{"compound": "palladium monosilicide (011)/YNiBi(110)", "method": "ML-r²SCAN+rVV10 with HSE06 band edges", "remark": "this method failed a lab check", "n-type barrier height [eV]": 0.15}
{"compound": "molybdenum monocarbide (10-10)/cubic lead titanate (100)", "method": "ML-r²SCAN+rVV10 with HSE06 band edges", "remark": "this method failed a lab check", "n-type barrier height [eV]": 1.19}